Pb2GeO5 [No. 15] by ML-r²SCAN → mean phonon frequency 308 cm-1
Nd2VCrO6 [P-1] by ML-r2SCAN+U shifted to the HSE06 gap → direct absorption at 589 nm 0.0 per μm
LuSbO4 [I41md] by ML-r2SCAN+SOC → valence spin splitting 0.13 meV
SbTeS5 [P1] by ML-r2SCAN+rVV10 → cohesive energy with spin-orbit coupling 2.87 eV/atom
MgInAlSe4 [Cmcm] by ML-r²SCAN → highest longitudinal phonon frequency at gamma 421 cm-1
LiSrNbF6 [No. 149] by ML-r2SCAN+U shifted to the HSE06 gap → onset of direct absorption at 10 per μm 6.91 eV
KTcOBr4 [C2/m] by ML-HSE06 → predicted least direct gap 1.18 eV
NiAg4P2PdSe8 [No. 12] by ML-HSE06 → predicted least direct gap 1.22 eV
LaWO4 [No. 15], at 300 kelvin by ML-r2SCAN+U → lattice thermal conductivity (c) 4.3 W/(m K)
Mg21TaFe3Ru9 [Amm2] by ML-r²SCAN → resistivity times mean free path along best axis 25.6 ×10⁻¹⁶ Ω m²
CaRh2Au10 [No. 69] by ML-r²SCAN → states at the Fermi level 0.436 per eV per atom
Co3TaAg2C2 [No. 156] by ML-r²SCAN → states at Fermi level 0.382 per eV per atom
Tl4Sn5S12 [P-1] by ML-DD-r2SCANH with spin-orbit coupling → excess of the least direct gap over the band gap by DD-r2SCANH 0.076 eV
Ti3S4 [No. 227] by ML-r²SCAN → net magnetic moment 0.001 μB/atom
K2MgB4C4H20 [No. 88] by ML-r²SCAN → electron mass (along c) 1.13 m_e
K3BeF5 [No. 140] by ML-r²SCAN → hole mass (in the ab plane) 7.7 m_e